All values below are estimates from a machine-learned model of what the named method would give, not calculations or measurements. Some random noise has been added.

Q: What is the estimated DFT-HSE06 interstitial-to-cluster binding energy for the Se4V complex in diamond cubic Si with interstitial copper attached (remark: all defects neutral)? A: 1.11 eV.
System: platinum at an interstitial site where Er<sub>5</sub>Si<sub>3</sub> meets silicon(111) (remark: an idealized interface); functional: estimated DFT-r2SCAN; bulk-to-interface transfer energy (dopant energy at the best interface site minus that in the semiconductor): -3.2 eV.
The estimated DFT-HSE06 interstitial detachment energy (cost of moving the added interstitial far from the cluster, all species neutral) for the Ru_i defect trapped by a vacancy with four C on neighbouring lattice sites in Si-I is 1.4 eV.
For Fe on Si's site next to Na on Si's site in zinc-blende SiGe (F-43m, an ordered alloy), the association energy for neutral pair from neutral constituents (positive if bound) expected from estimated DFT-HSE06 is 0.9 eV.
According to estimated DFT-r2SCAN, the interface segregation energy for a single vanadium interstitial at the interface that SiGe(110) forms with dinickel silicide (remark: an idealized interface) equals -2.1 eV.
The estimated DFT-HSE06 data give the binding energy (positive if they attract) (between neutral defects) for Cr on Ge's site next to interstitial Fe in alpha-quartz GeO2 (P3121) as 3.8 eV.
For the Eb (> 0 is attractive) for neutral defects of substitutional Bi on the O site paired with substitutional S on the O site in magnesia, estimated DFT-HSE06 yields 0.20 eV.
The table lists the estimated DFT-HSE06 total vacancy-dopant binding energy for the vacancy-dopant cluster GaP3V in α-germanium (remark: all defects neutral) as 4.8 eV.
The predicted total binding energy for the vacancy-centred Al3BiV cluster in diamond-cubic Ge (Fd-3m) (remark: all defects neutral), using estimated DFT-HSE06, is 2.9 eV.
The estimated DFT-HSE06 functional places the interstitial binding energy (relative to the existing neutral cluster and a distant neutral interstitial, positive if bound) for the defect in Si made by adding the Ta_i defect to the SeV complex at about 3.2 eV.
With exchange and correlation described by estimated DFT-HSE06, the binding energy (positive if they attract) (between neutral defects) for N on C's site next to interstitial Cr in 4H-SiC (P63mc) is 1.12 eV.
According to estimated DFT-HSE06, the pair binding energy (neutral charge states, negative if unbound) for substitutional silicon on the Mo site and strontium at a site normally held by Mo on neighbouring sites in single-layer molybdenum disulfide equals about 1.5 eV.
The table lists the estimated DFT-r2SCAN work of separation for the cobalt(0001)/TiO2-ended strontium titanate (001) (cubic perovskite type) boundary decorated with hydrogen at a dose of 1.1e15 cm^-2 (remark: not checked against measurements) as 0.2 J/m2.
Estimated DFT-HSE06 predicts the association energy for neutral pair from neutral constituents (> 0 is attractive) for the bismuth-molybdenum pair (Bi(O)–Mo(i)) in ceria (cerium(IV) oxide) (Fm-3m) to be 1.5 eV.
Estimated DFT-HSE06 puts the Eb for neutral defects (isolated defects minus complex) for a vacancy of Mo next to As on Mo's site in 2H-MoS2 (P63/mmc) at 0.6 eV.
Modelling Te_{P}–As_{P} in zincblende InP (F4̄3m) with estimated DFT-HSE06, one finds that the pairing energy (neutral pair from neutral constituents, positive = bound) is about 0.6 eV.
For the vacancy-centred SnAlV cluster in Ge (germanium), the total association energy (energy released when the vacancy and all dopants come together, all species neutral) at the estimated DFT-HSE06 level of theory is 1.17 eV.
With the estimated DFT-HSE06 functional, the complex binding energy (neutral defects, energy cost of separating the pair) for Ni on B's site next to P on N's site in BN (F-43m) works out to 1.2 eV.
